Estimates, from a fitted model

ML-estimated elastic constant C12 [GPa]
Tb$_{2}$Ru$_{2}$O$_{7}$ (terbium ruthenium oxide): 139
O8 Ti1 W2: 74
Co-Pt compound Co$_{0.57}$Pt$_{1.43}$: 199
CsBiTe$_{2}$ (cesium bismuth telluride): 13.8
Sr$_{0.33}$Ba$_{0.67}$O (strontium barium oxide): 50
Ca-Ru-Al-Zn compound CaRu$_{2}$Al$_{0.02}$Zn$_{9.98}$: 63
O2 P1: 20.7
TlAs (thallium arsenide): 37.9
Ga$_{0.8}$Fe$_{0.2}$F$_{3}$ (gallium iron fluoride): 29.6
Gd2 I1 O4 Tm1: 70
EuTlBr$_{3}$ (europium thallium bromide): 12.2
Fe$_{2}$Ge (iron germanide): 118
Fe0.62Ni0.38: 117
Ge$_{0.63}$Sn$_{0.37}$: 37.0
Hf$_{4}$NiGe (hafnium nickel germanide) (space group #124): 93
Tm-Nd compound Tm$_{0.3}$Nd$_{0.7}$: 26.1
Mo3As5.67Te1.33: 81
CdH$_{2}$ (cadmium hydride): 24.7
Mg-Sn compound Mg$_{14}$Sn$_{19}$: 33.7
Br1 F1 Pd1: 35.7
Tb-Hg compound Tb$_{4}$Hg$_{3}$: 49.2
Al1 P2 Sb1 Zn3: 43.4
La$_{6}$SnS$_{11}$ (lanthanum tin sulfide): 49.6
Na$_{2}$SnF$_{6}$ (sodium tin fluoride) (space group #150): 22.9
DyPrS$_{8.8}$Cr$_{2.2}$: 42.7
Zn0.05Ga2Co0.95O4: 168
Mo$_{0.97}$Cl$_{0.03}$NbV: 164
Fe2 Ni1 O10 Pb1 Zn4: 135
Cr-Co-Rh compound CrCoRh: 158
Au-Sn compound Au$_{3}$Sn: 104
Rb2PbF6: 15.3
Hf$_{3}$P$_{4}$ (hafnium phosphide): 61